Within ML-HSE06, HoTm<sub>3</sub>Ta<sub>3</sub>V<sub>9</sub>O<sub>24</sub> (#2) (remark: 4f moments left out) is found to have an E(lowest non-FM order) − E(FM) of -70 meV per magnetic atom.

Within ML-r²SCAN+rVV10, LuV<sub>10</sub>CrO<sub>19</sub> (#194) is found to have an E(lowest non-FM order) − E(FM) of -1 meV per magnetic atom.

Within ML-r²SCAN, Mg<sub>5</sub>Co<sub>18</sub>Si<sub>20</sub>Pd<sub>12</sub> (#87) is found to have an E(lowest non-FM order) − E(FM) of -2 meV per magnetic atom.

Within ML-r²SCAN+U, Mn<sub>7</sub>V<sub>5</sub>O<sub>16</sub> (#14) is found to have an E(lowest non-FM order) − E(FM) of -53 meV per magnetic atom.

Within ML-PBEsol, Fe<sub>7</sub>Cu<sub>4</sub>Al<sub>4</sub> (#215) is found to have an E(lowest non-FM order) − E(FM) of 18 meV per magnetic atom.

Within ML-r²SCAN, Hg<sub>3</sub>Fe<sub>2</sub>SnS<sub>8</sub> (#39) is found to have an E(lowest non-FM order) − E(FM) of -390 meV per magnetic atom.

Within ML-r²SCAN, ZrAl12Cu3Te2 (P1) is found to have an E(lowest non-FM order) − E(FM) of 0 meV per magnetic atom.

Fe<sub>2</sub>Sc<sub>4</sub>O<sub>9</sub> (#165) was studied in ML-r²SCAN+U, where its E(lowest non-FM order) − E(FM) equals -9 meV per magnetic atom.